# Neural-network predictions for real and hypothetical materials (not calculations)

hexagonal GdScH2Br4 in #187, T = 300 K by ML-r2SCAN+rVV10 => frequency below which heat is carried (50%) 51.0 cm-1
monoclinic Mg7ZnCdCu7O16 in #9, T = 300 K by ML-r2SCAN meta-GGA => frequency below which heat is carried (50%) 63.1 cm-1
monoclinic gallium tantalate in #12, T = 300 K by ML-r2SCAN meta-GGA => frequency below which heat is carried (50%) 59.6 cm-1
AgAlHfS4 in Imma, at 300 K by ML-r2SCAN meta-GGA => frequency below which heat is carried (50%) 33.3 cm-1
monoclinic Pr3ONS2 in #12, T = 300 K by ML-r2SCAN meta-GGA => frequency below which heat is carried (50%) 49.0 cm-1
rhombohedral cadmium chloride in #166, T = 300 K by ML-r2SCAN+rVV10 => frequency below which heat is carried (50%) 42.5 cm-1
Rb6Na3Bi2RhBr18 in P1, at 300 K by ML-r2SCAN+rVV10 => frequency below which heat is carried (50%) 17.8 cm-1
tetragonal Mg14V2AsSO21 in #85, T = 300 K by ML-r2SCAN+U+rVV10 => frequency below which heat is carried (50%) 89.0 cm-1
triclinic Cs6Tl12Cu4Au2Br9Cl3 in #1, T = 300 K by ML-r2SCAN+rVV10 => frequency below which heat is carried (50%) 17.0 cm-1
cubic AgGaCr4Se8 in #216, T = 300 K by ML-r2SCAN meta-GGA => frequency below which heat is carried (50%) 34.9 cm-1
orthorhombic FeLuRhS4 in #74, T = 300 K by ML-r2SCAN meta-GGA => frequency below which heat is carried (50%) 40.5 cm-1
orthorhombic rubidium uranate in #55, T = 300 K by ML-r2SCAN meta-GGA => frequency below which heat is carried (50%) 67.2 cm-1